CsRbB$_2$Br$_6$Cl$_2$ in P-3 | ML-r2SCAN+rVV10 | mean electron mass: 1.00 m_e
BaCo$_2$Sb$_2$O$_8$ in R-3 | ML-r2SCAN+U | mean electron mass: 0.41 m_e